Properties predicted by machine learning for real and hypothetical materials (not first-principles results).

Task: estimate the ML-r²SCAN+rVV10 result for triclinic InS₂Sn [P1̄].
Answer: hole effective mass m_p* 0.51 mₑ

Q: What does ML-HSE06 with spin-orbit coupling where it matters, averaged at 300 K, over all directions give for trigonal Cs₂P₂S₆ [P31m]?
A: The ⟨m_h*⟩ (HSE06) is 1.65 mₑ.

Q: What does ML-r²SCAN+U give for orthorhombic C₄H₈N₂NiO₆ [Fmm2]?
A: The hole effective mass m_p* is 6.4 mₑ.

Task: estimate the ML-r²SCAN result for DyBi2O4Br [P4/mmm].
Answer: hole effective mass m_p* 0.97 mₑ

Task: estimate the ML-r²SCAN+rVV10 result for triclinic C₈H₁₃NO₆ [P1̄].
Answer: hole effective mass m_p* 10.9 mₑ

Q: What does ML-r²SCAN+U give for triclinic O₂₄P₆Ru₃Sn [P1]?
A: The hole effective mass m_p* is 11.4 mₑ.

Q: What does ML-r²SCAN give for rhombohedral ordered RbIn₀.₅Ga₀.₅F₃ [R3̄]?
A: The hole effective mass m_p* is 1.99 mₑ.

Q: What does ML-r²SCAN give for ThZnH4F2 [R-3]?
A: The hole effective mass m_p* is 0.84 mₑ.

Q: What does ML-r²SCAN give for monoclinic AlLiO₈Se₂ [C2]?
A: The hole effective mass m_p* is 6.5 mₑ.

Task: estimate the ML-r²SCAN+rVV10 result for hexagonal InO [P6̄m2].
Answer: hole effective mass m_p* 0.57 mₑ

Q: What does ML-HSE06 with spin-orbit coupling where it matters, averaged at 300 K, over all directions give for rhombohedral Cu₂MgTe₂ [R3̄m]?
A: The ⟨m_h*⟩ (HSE06) is 0.37 mₑ.

Task: estimate the ML-r²SCAN+U result for rhombohedral O₆Ta₃Ti [R3̄].
Answer: hole effective mass m_p* 2.26 mₑ

Q: What does ML-r²SCAN give for trigonal F₆GeLiRb [P312]?
A: The hole effective mass m_p* is 30.9 mₑ.

Q: What does ML-r²SCAN+rVV10 give for orthorhombic Bi₂GeRbSe₈YZn [Cmcm]?
A: The hole effective mass m_p* is 0.90 mₑ.

Q: What does ML-r²SCAN+rVV10 give for monoclinic C₈H₂₀Cl₄N₂Pb [P2₁/c]?
A: The hole effective mass m_p* is 0.63 mₑ.

Q: What does ML-r²SCAN give for monoclinic ordered Ta₀.₅Nb₀.₅PtGa [C2/c]?
A: The hole effective mass m_p* is 0.75 mₑ.